Estimated by a model fitted to DFT

2H-WSe2, B-on-W substitution and Mg at a site normally held by W side by side
functional: ML-HSE06
remark: shallow levels aren't counted
transition level for 0/-1 relative to the VBM: 0.37 eV

α-Ge, As_Ge-N_i complex
functional: ML-estimated HSE06
pair binding energy for a Fermi level at the conduction band's bottom: 0.71 eV